Machine-learning estimates, not calculations

wurtzite AlN [P63mc], Re_Al-V_Al pair | ML-estimated HSE06 | binding energy of the pair in charge state +2: 1.14 eV
GeO2 [P42/mnm], Al migration by the interstitial mechanism, rutile, charge +1 | estimated HSE06 | rate-limiting migration barrier: 1.3 eV
Hf0.5Zr0.5O2 in hafnia's polar orthorhombic form, with Hf and Zr in alternate (001) planes, Be_Hf substitution paired with a vacant oxygen site | ML-HSE06 | energy gain upon Be_Hf(-2) + v_O(+2) → Be_Hf–v_O(0): 1.99 eV
HfO2 [P21/c], N substituting O and migrating via a O vacancy carrying total charge +1, monoclinic | ML-r2SCAN | migration barrier: 2.25 eV
4H-SiC [P63mc], Cl_Si-Mg_Si complex | ML-predicted HSE06 (remark: shallow levels aren't counted) | transition level for +2/+1 relative to the VBM: 0.18 eV
wurtzite GaN [P63mc], Ba occupying one Ga site directly beside one As atom in place of a host N atom | ML-predicted HSE06 | complex binding energy, As_N(+1) + Ba_Ga(+1) + h⁺ → As_N–Ba_Ga(+3): 1.14 eV
alpha-Al2O3 [R-3c], Na_Al substitution beside Cl replacing an O atom | estimated HSE06 (remark: shallow levels aren't counted) | ε(0/-1) − E_V: 1.35 eV
monoclinic ZrO2, one Be atom in place of a host Zr atom next to interstitial H | ML-estimated HSE06 | charge-conserving binding energy for Be_Zr(-2) + H_i(+1) → Be_Zr–H_i(-1): 1.4 eV
cubic diamond (C), S on C's site next to Zn on C's site | ML-estimated HSE06 | binding energy (positive if they attract) (S_C(+1) + Zn_C(-1) → S_C–Zn_C(0)): 5.3 eV
zinc-blende GaAs [F-43m], 1NN complex of a single Cl atom replacing As with the As_Ga substitutional defect | ML-HSE06 | binding energy with pair and constituents neutral: 1.48 eV
bixbyite In2O3 [Ia-3], nearest-neighbor pair of Zr in place of one In atom and S on the O site | estimated HSE06 | complex binding energy with E_F at the conduction band's bottom: -0.25 eV
Si-I, Cd on Si's site next to interstitial Ni | estimated HSE06 | binding energy (positive if they attract) (Cd_Si(0) + Ni_i(0) → Cd_Si–Ni_i(0)): 0.95 eV